Estimates for ideal, clean interfaces

Q: What does estimated r²SCAN+rVV10 give for tetragonal CoPt (101)/TiSi2 (001) [Fddd]?
A: The interface separation energy is 4.53 J/m².

Task: estimate the estimated r²SCAN+rVV10 result for Pbam Ru5Si3(010) on I-42m Cu2HgGeS4(001) (remark: this method failed a lab check: work of separation).
Answer: interface separation energy 1.58 J/m²

Q: What does estimated r²SCAN+rVV10 give for the K (110)–rutile-structured TiO2 (100) interface (remark: this method failed a lab check: a work of adhesion's change between two substrates)?
A: The work of interfacial separation per unit area is 1.06 J/m².

Task: estimate the estimated r²SCAN+rVV10 result for tetragonal Sn (110)/cubic GaAs (110) (remark: this method failed a lab check: work of separation).
Answer: interface separation energy 0.78 J/m²

Q: What does estimated r²SCAN+rVV10 give for I4/mmm In(110) on P-6m2 GaSe(0001) (remark: this method failed a lab check: work of separation)?
A: The interface separation energy is 0.32 J/m².

Task: estimate the estimated r²SCAN+rVV10 result for the Ca (111)–Pd2Si (10−11) interface (remark: this method has passed no lab check, and failed one on pairs that react).
Answer: work of interfacial separation per unit area 2.57 J/m²

Q: What does estimated r²SCAN+rVV10 give for P6/mmm LaGa2(0001) on Pm-3m LaZn(100)?
A: The interface separation energy is 2.76 J/m².

Q: What does estimated r²SCAN+rVV10 give for cubic TiPtSn (110)/rhombohedral LaAlO3 (10-14)?
A: The interface separation energy is 1.79 J/m².